In0.1875Al0.8125N/AlN on GaN(10−10) by ML-HSE06+SOC (remark: this method failed a lab check) -> VBM of the first layer relative to the second layer 0.27 eV
V₅GaN₂ (011) surface [Immm] by ML-r²SCAN -> work function φ 3.91 eV
Al₃GaN₄ [Cm], neutral vacant aluminum site, Al-rich regime by ML-r²SCAN -> formation energy E_f 9.45 eV
AgCrIO₆ [P3̄1c], oxygen diffusion via vacancies, path: the easiest by ML-r2SCAN on a learned potential's paths -> activation barrier for hopping 0.89 eV
La5Rh2 [C2/c] by ML-r²SCAN -> room-temperature resistivity 280 μΩ·cm
MoCl₄ [I4₁/a] by ML-r2SCAN+U and HSE06 -> high-frequency relative permittivity 3.95
KSrTiNbO₆ [R3m] by ML-r²SCAN -> shear modulus G 78 GPa
InBO₃ (101̄7) surface [R3̄c], from the bulk band edges by ML-HSE -> ionisation energy 8.46 eV
AcTm₄Ni₅Pd₄Pb₂ [I4̄m2] by ML-r²SCAN -> formation energy -0.59 eV/atom
Ni(111) on NaTaO3(010) (orthorhombic perovskite structure) by ML-r2SCAN+rVV10 (remark: this method failed a lab check) -> reversible work per unit area to separate the interface into two free surfaces 0.75 J/m^2
Sb [R-3m], dilute Si solute by ML-r2SCAN+rVV10 -> solution energy relative to the elemental solute 0.69 eV
La₃Ir₂In₃ [C2/m] by ML-r²SCAN -> free-carrier plasma frequency 3.12 eV